Values estimated by a neural network (not simulated directly)

We ran ML-DFT-r2SCAN on hexagonal hafnium thorium indium arsenide Hf₆Th₃In₂As₇ (space group #189) and found that its spectral width of the indefinite-permittivity range is 0.000 eV.
When Sc3Ni3Zn8 (space group Immm) is calculated with ML-DFT-r2SCAN, the spectral width of the indefinite-permittivity range is 0.000 eV.
When trigonal calcium yttrium cobalt phosphide CaYCo₂P₂ (space group #164) is calculated with ML-DFT-r2SCAN, the spectral width of the indefinite-permittivity range is 0.173 eV.
When orthorhombic YGe₂V₅ (space group #71) is calculated with ML-DFT-r2SCAN, the spectral width of the indefinite-permittivity range is 0.000 eV.
When CaMn6Al (space group Immm) is calculated with ML-DFT-r2SCAN, the spectral width of the indefinite-permittivity range is 0.000 eV.
When rhombohedral Y₈Si₃BiTe₄ (space group #166) is calculated with ML-r²SCAN+rVV10, the spectral width of the indefinite-permittivity range is 0.000 eV.
When tetragonal MgGaSn₃ intermetallic (space group #107) is calculated with ML-DFT-r2SCAN, the spectral width of the indefinite-permittivity range is 0.030 eV.
When hexagonal nickel palladium silicide NiPdSi (space group #194) is calculated with ML-DFT-r2SCAN, the spectral width of the indefinite-permittivity range is 0.000 eV.
When orthorhombic GaGeMoH (space group #44) is calculated with ML-DFT-r2SCAN, the spectral width of the indefinite-permittivity range is 0.000 eV.
We ran ML-r²SCAN+rVV10 on monoclinic indium rhodium germanide In₂RhGe₂ (space group #12) and found that its spectral width of the indefinite-permittivity range is 0.000 eV.
We ran ML-DFT-r2SCAN on tetragonal Sr₃Ga₂Cu₄ intermetallic (space group #116) and found that its spectral width of the indefinite-permittivity range is 0.000 eV.
We ran ML-DFT-r2SCAN on tetragonal Ga₃Cu₂NiGeP₂Ir₁₂ (space group #99) and found that its spectral width of the indefinite-permittivity range is 0.000 eV.
We ran ML-DFT-r2SCAN on tetragonal La₅Ga₃Si₃Ag₂Ru₅ (space group #81) and found that its spectral width of the indefinite-permittivity range is 0.000 eV.
When tetragonal La₂RhOs₃Zn₄ intermetallic (space group #115) is calculated with ML-DFT-r2SCAN, the spectral width of the indefinite-permittivity range is 0.000 eV.
When rhombohedral iridium telluride Ir₃Te₄ (space group #166) is calculated with ML-r²SCAN+rVV10, the spectral width of the indefinite-permittivity range is 0.000 eV.
When orthorhombic Ca₃Au₂Zn intermetallic (space group #65) is calculated with ML-DFT-r2SCAN, the spectral width of the indefinite-permittivity range is 0.000 eV.